Surrogate-model predictions

Calculations on hexagonal LaZn5(11-21) on a monoclinic ZrO2(11-1) substrate with ML-r2SCAN+rVV10 (remark: this method failed a lab check: work of separation) yield a work per unit area to separate the interface into two free surfaces of 1.17 J/m^2.
With ML-r2SCAN+rVV10, we obtain for α-NdB3O6(10-1) on a cubic SrTiO3(110) substrate a work per unit area to separate the interface into two free surfaces of 1.02 J/m^2.
Calculations on Td-WTe2(001) on an orthorhombic Cu3Sn(100) substrate with ML-r2SCAN+rVV10 yield a work per unit area to separate the interface into two free surfaces of 0.57 J/m^2.
Calculations on Cmc21 MoP2(010) on Im-3m Na(110) with ML-r2SCAN+rVV10 yield a work per unit area to separate the interface into two free surfaces of 1.37 J/m^2.
With ML-r2SCAN+rVV10, we obtain for a V(110)/SiO2(111) (α-cristobalite type) stack (remark: this method failed a lab check: a work of adhesion's change between two substrates) a reversible work per unit area to separate the interface into two free surfaces of 1.72 J/m^2.
Calculations on a CuPd(110)/rhenium diboride-type ReB2(10−10) stack with ML-r2SCAN+rVV10 (remark: this method has passed no lab check, and failed one on pairs that react) yield a reversible work per unit area to separate the interface into two free surfaces of 4.27 J/m^2.
With ML-r2SCAN+rVV10, we obtain for tetragonal WO3(001) on a rhombohedral MgTiO3(01-12) substrate a work per unit area to separate the interface into two free surfaces of 0.77 J/m^2.
Calculations on a Li(110)/HfO2(001) (tetragonal zirconia type) stack with ML-r2SCAN+rVV10 (remark: this method failed a lab check: a work of adhesion's change between two substrates) yield a reversible work per unit area to separate the interface into two free surfaces of 1.41 J/m^2.
With ML-r2SCAN+rVV10, we obtain for I4/mmm HfH2(101) on Cmcm Pd3Te2(010) a work per unit area to separate the interface into two free surfaces of 2.01 J/m^2.
With ML-r2SCAN+rVV10, we obtain for rhombohedral Sr2NI(10-14) on an orthorhombic CsO(011) substrate a work per unit area to separate the interface into two free surfaces of 0.23 J/m^2.
Calculations on I4/mmm TaNi2(110) on I-42m V3S(110) with ML-r2SCAN+rVV10 yield a work per unit area to separate the interface into two free surfaces of 3.77 J/m^2.
With ML-r2SCAN+rVV10, we obtain for cubic ScNiSb(110) on a tetragonal Ba2ZrO4(001) substrate a work per unit area to separate the interface into two free surfaces of 1.28 J/m^2.
With ML-r2SCAN+rVV10, we obtain for cubic ZrRu(110) on a cubic ZrC(100) substrate a work per unit area to separate the interface into two free surfaces of 2.83 J/m^2.
With ML-r2SCAN+rVV10, we obtain for P63/mmc Ti2AlN(0001) on Fm-3m LaN(100) (remark: this method failed a lab check: work of separation) a work per unit area to separate the interface into two free surfaces of 2.63 J/m^2.
With ML-r2SCAN+rVV10, we obtain for monoclinic HfSe3(001) on a tetragonal Sr3Ti2O7(001) substrate a work per unit area to separate the interface into two free surfaces of 0.39 J/m^2.
With ML-r2SCAN+rVV10, we obtain for cubic ScAl3(110) on a hexagonal Zr(0001) substrate a work per unit area to separate the interface into two free surfaces of 3.34 J/m^2.
With ML-r2SCAN+rVV10, we obtain for a Cu3Au(111)/β-NaFeO2-type MgSiN2(100) stack (remark: this method failed its lab check) a reversible work per unit area to separate the interface into two free surfaces of 1.72 J/m^2.
Calculations on cubic RbAu(100) on a tetragonal Cu2HgGeS4(001) substrate with ML-r2SCAN+rVV10 yield a work per unit area to separate the interface into two free surfaces of 0.68 J/m^2.
Calculations on cubic Xe(110) on a tetragonal AlInAs2(001) [zincblende (100)] substrate with ML-r2SCAN+rVV10 yield a work per unit area to separate the interface into two free surfaces of 0.17 J/m^2.
Calculations on Fm-3m SnTe(100) on Cmce P(010) with ML-r2SCAN+rVV10 yield a work per unit area to separate the interface into two free surfaces of 0.39 J/m^2.
With ML-r2SCAN+rVV10, we obtain for Pm-3n Mo3Ge(100) on Cmmm CdUO4(010) (remark: this method failed a lab check: work of separation) a work per unit area to separate the interface into two free surfaces of 2.06 J/m^2.
Calculations on Pm-3m TbZn(100) on I4/mcm Ta2B(001) with ML-r2SCAN+rVV10 yield a work per unit area to separate the interface into two free surfaces of 3.71 J/m^2.
With ML-r2SCAN+rVV10, we obtain for hexagonal PtSb(10-11) on a cubic Mo3Si(110) substrate a work per unit area to separate the interface into two free surfaces of 3.89 J/m^2.
Calculations on Fm-3m TaC(100) on R-3m Bi2Te2Se(0001) with ML-r2SCAN+rVV10 (remark: this method failed a lab check: work of separation) yield a work per unit area to separate the interface into two free surfaces of 0.66 J/m^2.
Calculations on P-6m2 MoP(10-10) on Pm-3m TiTc(110) with ML-r2SCAN+rVV10 yield a work per unit area to separate the interface into two free surfaces of 4.58 J/m^2.
With ML-r2SCAN+rVV10, we obtain for CsCl-type PrCd(100) on a cubic Cu3NbSe4(100) substrate (remark: this method failed a lab check: work of separation) a work per unit area to separate the interface into two free surfaces of 2.15 J/m^2.
With ML-r2SCAN+rVV10, we obtain for P63/mmc Cd(0001) on I4/m Nb5Te4(100) a work per unit area to separate the interface into two free surfaces of 0.36 J/m^2.
Calculations on wolframite InNbO4(010) on a monoclinic TiS3(001) substrate with ML-r2SCAN+rVV10 yield a work per unit area to separate the interface into two free surfaces of 0.36 J/m^2.
With ML-r2SCAN+rVV10, we obtain for P63/mmc Ho(10-10) on Pnma Co2Si(101) a work per unit area to separate the interface into two free surfaces of 4.04 J/m^2.
Calculations on double perovskite Ca3WO6(001) on a monoclinic TiS3(001) substrate with ML-r2SCAN+rVV10 yield a work per unit area to separate the interface into two free surfaces of 0.42 J/m^2.
Calculations on rhombohedral Ti2O3(01-12) on a monoclinic As2Te3(001) substrate with ML-r2SCAN+rVV10 (remark: this method failed a lab check: work of separation) yield a work per unit area to separate the interface into two free surfaces of 0.77 J/m^2.
With ML-r2SCAN+rVV10, we obtain for orthorhombic Pd7Se4(100) on a cubic Sr3SnO(100) substrate a work per unit area to separate the interface into two free surfaces of 2.24 J/m^2.